N10H11F3O2S (space group P4/mmm); ML-r2SCAN+rVV10; electron effective mass 2.7 m_0
C2H2Cs2N10 (space group P212121); ML-r2SCAN meta-GGA; electron effective mass 9 m_0
LaLiO2 (space group P63/mmc); ML-r2SCAN meta-GGA; electron effective mass 1.0 m_0
RbMgCl3 (space group R-3); ML-r2SCAN+rVV10; electron effective mass 0.4 m_0
Ba4PbBr4N4 (space group P-1); ML-r2SCAN+rVV10; electron effective mass 1.5 m_0
Mn12H9Cl2N5ONa2 (space group C2/c); ML-r2SCAN+rVV10; electron effective mass 2.3 m_0
NaLiAl2Mo4O16 (space group P213); ML-r2SCAN meta-GGA; electron effective mass 19 m_0
Mg3AlInSb2As6 (space group P3); ML-r2SCAN+rVV10; electron effective mass 0.26 m_0
Mg4Mn2V6BiO21 (space group P2); ML-r2SCAN+U; electron effective mass 11 m_0
RbMoBr3Cl3 (space group Cm); ML-r2SCAN+U; electron effective mass 1.9 m_0
Sr4As2S (space group I4/mmm); ML-r2SCAN meta-GGA; electron effective mass 0.3 m_0
Ba3Na3Ag7Ge5S18 (space group P-1); ML-r2SCAN+rVV10; electron effective mass 0.3 m_0
TbH2Br (space group R-3m); ML-r2SCAN+rVV10; electron effective mass 0.9 m_0
KHBr (space group Pbca); ML-r2SCAN meta-GGA; electron effective mass 0.6 m_0
Hf15SiO32 (space group P-4m2); ML-r2SCAN+rVV10; electron effective mass 1.5 m_0
BiMg2Sc3S8 (space group F-43m); ML-r2SCAN meta-GGA; electron effective mass 0.8 m_0
BeInSiN3 (space group Cc); ML-r2SCAN meta-GGA; electron effective mass 0.3 m_0
RbBe2AsH2 (space group Cmcm); ML-r2SCAN meta-GGA; electron effective mass 0.6 m_0
SnF4·8H2O (space group C2/c); ML-r2SCAN+rVV10; electron effective mass 0.7 m_0
Ni2CoTeO6 (space group C2/c); ML-r2SCAN+U; electron effective mass 0.4 m_0
Li14Sc2Zn7Se10S7 (space group P-1); ML-r2SCAN meta-GGA; electron effective mass 1.7 m_0
Si10F6Cl4GaNTe2 (space group P-1); ML-r2SCAN+rVV10; electron effective mass 0.9 m_0
Ba3SrBr8 (space group I4/mmm); ML-r2SCAN+rVV10; electron effective mass 0.7 m_0
Y3GaO6 (space group Cmc21); ML-r2SCAN+U; electron effective mass 0.5 m_0
InTeI (space group Pmn21); ML-r2SCAN+rVV10; electron effective mass 0.4 m_0
C24H12B2N4S4 (space group P-1); ML-r2SCAN+rVV10; electron effective mass 3 m_0
Ga3ZrO6 (space group Pnnm); ML-r2SCAN meta-GGA; electron effective mass 0.9 m_0
Hf4Cr5SO24 (space group P1); ML-r2SCAN+U; electron effective mass 8 m_0
AlTiNS2 (space group C2/m); ML-r2SCAN meta-GGA; electron effective mass 0.9 m_0
SrMnZnF6 (space group P-1); ML-r2SCAN+U; electron effective mass 0.6 m_0
LiGa6Si (space group R-3m); ML-r2SCAN meta-GGA; electron effective mass 0.20 m_0
TaSbF10 (space group P-1); ML-r2SCAN+rVV10; electron effective mass 3 m_0